Properties predicted by machine learning for known or invented materials.

Within ML-r2SCAN+rVV10, the (010) surface of Cs2TiCl6 (P-1) (from the bulk band edges) is found to have an electron affinity χ of 4.49 eV.